Approximate values from a learned model for possibly hypothetical materials (not simulated directly):

ML-r²SCAN+rVV10 run on amorphous Si-K-Ga-O-N (cation ratio Si:K:Ga = 59:23:18, N/(N+O) = 0.41) (remark: a learned potential made the glass) finished: density = 3.00 g/cm³